formula  space group  system  theory  remark  result
Ta2Zn6Ga4Ag  P3221  -  ML-r2SCAN  -  estimated bandgap energy 0.0 eV
LiTl₃Cr₂V₂Cl₁₀F₂(010)  P1  -  ML-r2SCAN  -  surface formation energy 0.1 J/m2
Mg₂ZrNb₃N₆  C2/m  neutral missing N atom (v_{N}), N-rich chemical potentials  ML-r2SCAN  -  energy of formation 2.8 eV
HfVO₄F  P4/n  -  ML-r2SCAN  -  ion-clamped dielectric constant (r²SCAN) 4.2
BaCu₃NbO₅  P-1  -  ML-r2SCAN  without LO-TO splitting  highest optical phonon frequency at Γ 788 1/cm
a-Si₀.₄₆B₀.₃₅Al₀.₁₉O₁.₇₃  -  -  ML-r²SCAN+rVV10  a learned potential made the glass  modulus of elasticity in tension 54 GPa
Si₃N₄  P6₃/m  C at the N position (C_{N})  an ML model of the study of a defect (r²SCAN, against HSE06's band edges)  further charges may be stable  mid-gap defect formation energy in the most favourable chemical-potential limit 1.5 eV
Sr₃Co₅Mo₃N₆  I4/mmm  -  ML-r2SCAN  -  E_form -0.5 eV atom⁻¹
a-Al₀.₇₅Zn₀.₁₆Ge₀.₀₉O₁.₄₇  -  -  ML-r²SCAN+rVV10  a learned potential made the glass  volumetric mass density 3.6 g/cm³
La₄Y₈Bi₃Sb₉  P4mm  -  ML-r2SCAN  -  ρ(300 K) 36 μΩ-cm
amorphous Zn37Ga24Mg21Hf18 oxide  -  -  ML-r²SCAN+rVV10  a learned potential made the glass  volumetric mass density 5.9 g/cm³
bcc W  -  Sn at infinite dilution  ML-r2SCAN  -  dissolution energy from the elemental solute 1.8 eV
Ca₃MnCoI₂O₁₀  C2  at a temperature of 300 K  ML-r²SCAN+U  -  phonon thermal conductivity of the isotopically pure crystal 2.7 W/m-K
CaMnSi₂O₆  C2/c  Ca_Si–Si_Ca double antisite, charge: 0  ML-r²SCAN+U  -  energy required to interchange two atoms on nearby lattice sites 4.1 eV
gallium nitride with a P₀.₉Ta₀.₁O₂.₅ overlayer  -  -  ML-r²SCAN with hybrid band edges  a learned potential made the glass; this method failed a lab check  electron barrier height 4.3 eV
a-Y₀.₄₆Al₀.₄₅Bi₀.₀₉O₁.₅  -  -  ML-r²SCAN+rVV10  a learned potential made the glass  modulus of elasticity in tension 112 GPa
1L MoSSe (Se side down) contacted by tungsten disilicide (110)  -  -  ML-r²SCAN+rVV10  -  unrelaxed interfacial cleavage energy 0.8 J/m2
CdS₂  Pa-3  -  ML-r²SCAN+rVV10  -  static k value 13
AlSi₂AsTe₆(0001)  R3  -  ML-r2SCAN  -  ionization potential 5.3 eV
RbNb₃O₈  Pmmn  -  ML-HSE06  -  E_form -2.7 eV atom⁻¹
RbPb2I4Br  C2/m  -  ML-r2SCAN  -  static k value 21
Y2Rh5Zn2Sb  P4/mbm  -  ML-r2SCAN  -  shear modulus of elasticity 57 GPa
AgTiMoO₆  P1  -  ML-r2SCAN  without LO-TO splitting  highest optical phonon frequency at Γ 848 1/cm
monolayer PtTe2 on TiTe2  -  -  ML-r²SCAN+rVV10  -  unrelaxed interfacial cleavage energy 0.3 J/m2
ZrAu2AsP  Pmmn  (021) surface  ML-r2SCAN  -  surface formation energy 0.7 J/m2
ytterbium/InGaAs₂ (001) contact  -  -  ML-r2SCAN  -  interfacial energy per unit area (γ_int) -3.0 J/m2
CaAuTlGa  Cmc2₁  -  ML-r2SCAN  -  unscreened plasma frequency 4.4 eV
NiAu₂GeO₄  P2/c  -  ML-r²SCAN+U  -  estimated bandgap energy 0.4 eV
CsKYNb8Hf5N16  P2/m  (101) surface  ML-r2SCAN  -  WF 2.6 eV
CaBeCu₄Ge₂O₁₀  C2/m  -  ML-r2SCAN  -  mh 5 m_e
Im-3m Li(100) on Cmc21 K2S3(010)  -  -  ML-r²SCAN+rVV10  this method failed a lab check  ideal work of separation 1.8 J/m2
K₂TiSi₆O₁₅  Cc  -  ML-PBE0  -  static k value 7